Surrogate-model predictions

Compound & Method & Remark & W$_{sep}$ [J m⁻²] \\
\hline
P63/mmc Sr(0001) on Fm-3m Cs2PbCl6(110) & estimated r²SCAN+rVV10 & this method failed a lab check: work of separation & 2.81 \\
Ba$_3$P$_{14}$(010) (P2$_1$/c)/GdScO$_3$(100) (Pnma) & estimated r²SCAN+rVV10 & - & 0.67 \\
P42/mnm MoO2(100) on P21/m MoTe2(001) & estimated r²SCAN+rVV10 & - & 0.31 \\
Cu(001)/litharge-structured PbO(001) interface & estimated r²SCAN+rVV10 & this method failed a lab check: a work of adhesion's change between two substrates & 0.85 \\
HfMo$_2$(111) (Fd-3m)/PdTe$_2$(0001) (P-3m1) & estimated r²SCAN+rVV10 & - & 2.89 \\
YSb(100) (Fm-3m)/Na$_2$S(110) (Fm-3m) & estimated r²SCAN+rVV10 & this method failed a lab check: work of separation & 0.82 \\
Pb(001)/CuAl2-structured Ta$_2$Si(101) interface & estimated r²SCAN+rVV10 & this method has passed no lab check, and failed one on pairs that react & 1.76 \\
Cmcm ScGe2(021) on I41/amd ScPO4(110) & estimated r²SCAN+rVV10 & this method failed a lab check: work of separation & 0.65 \\
CoSn$_2$(110) (I4/mcm)/Sr(10-10) (P6$_3$/mmc) & estimated r²SCAN+rVV10 & - & 1.8 \\
V$_2$B$_3$(111) (Cmcm)/Pb(111) (Fm-3m) & estimated r²SCAN+rVV10 & - & 1.89 \\
TaN(10-10) (P-62m)/PrB$_6$(111) (Pm-3m) & estimated r²SCAN+rVV10 & - & 3.33 \\
La$_2$O$_3$(0001) (P-3m1)/RbSmS$_2$(11-20) (R-3m) & estimated r²SCAN+rVV10 & - & 0.89 \\